Estimated by a model fitted to DFT

[surrogate r2SCAN+rVV10] hafnium nitride (100) on yttrium iodide (0001) (remark: this method failed a lab check: work of separation): work of separation = 0.5 J/m²
[surrogate r2SCAN+rVV10] C2/m Ni3Sn4(20-1) on Fm-3m AgBr(110) (remark: this method failed a lab check: work of separation): work of separation = 1.11 J/m²
[surrogate r2SCAN+rVV10] triclinic HZO(101) [baddeleyite (-101)] on BaO2H2(001): work of separation = 1.5 J/m²
[surrogate r2SCAN+rVV10] diplatinum silicide (101) on Cs2Se3(110) (remark: this method failed a lab check: work of separation): work of separation = 0.87 J/m²